Surrogate-model predictions

Within ML-estimated r2SCAN+rVV10, Pm-3m LaPb3(100) on P-3m1 Zr5Te6(11-20) is found to have a work of separation of 1.55 J/m².